Estimated by a model fitted to DFT

orthorhombic AlGaN2 (010) [wurtzite (10-10)] with a hexagonal titanium diboride (0001) overlayer was studied in ML-estimated r2SCAN+rVV10 (remark: this method failed a lab check: work of separation), where its work per unit area to separate the interface into two free surfaces equals 4.26 J m-2. Pm-3m NiAl(110) on I4/mmm La2O2Te(103) was studied in ML-estimated r2SCAN+rVV10 (remark: this method failed a lab check: work of separation), where its work per unit area to separate the interface into two free surfaces equals 1.1 J m-2. Within ML-estimated r2SCAN+rVV10, Pm-3m CoGa(110) on Pnma BaH2(100) (remark: this method failed a lab check: work of separation) is found to have a work per unit area to separate the interface into two free surfaces of 1.5 J m-2. Within ML-estimated r2SCAN+rVV10, trigonal nickel ditelluride (0001) with a tetragonal niobium phosphide (101) overlayer is found to have a work per unit area to separate the interface into two free surfaces of 1.32 J m-2. Within ML-estimated r2SCAN+rVV10, cubic silver chloride (110) with a L12 VRh3 (100) overlayer (remark: this method failed a lab check: work of separation) is found to have a work per unit area to separate the interface into two free surfaces of 2.01 J m-2. Within ML-estimated r2SCAN+rVV10, cubic iridium (111) with a trigonal silicon ditelluride (0001) overlayer is found to have a work per unit area to separate the interface into two free surfaces of 1.98 J m-2. monoclinic hexaindium heptasulfide (100) with a face-centered cubic gold (111) overlayer was studied in ML-estimated r2SCAN+rVV10 (remark: this method failed a lab check: work of separation), where its work per unit area to separate the interface into two free surfaces equals 1.06 J m-2. Within ML-estimated r2SCAN+rVV10, orthorhombic iron diselenide (101) with a B1 thorium monoselenide (100) overlayer (remark: this method failed a lab check: work of separation) is found to have a work per unit area to separate the interface into two free surfaces of 1.92 J m-2.